Compound & Symmetry & Theory & Mean electron mass [electron masses] \\
\hline
C12H8CdN2O5 & P-1 & ML-r2SCAN+rVV10 & 7.7 \\
Na3Sc3VO8 & R-3m & ML-r2SCAN+U & 5.9 \\
Ge20H14F2O2 & P21/c & ML-r2SCAN+rVV10 & 0.52 \\
K3PdO2 & Pnnm & ML-r2SCAN+rVV10 & 20.9 \\
MgHF & P63 & ML-r2SCAN & 0.68 \\
CsRbNpS3 & C2/c & ML-r2SCAN+rVV10 & 8.3 \\
MgIn2Si2P2 & P21 & ML-r2SCAN+rVV10 & 0.35 \\
KRbGeF6 & P3m1 & ML-r2SCAN & 0.65 \\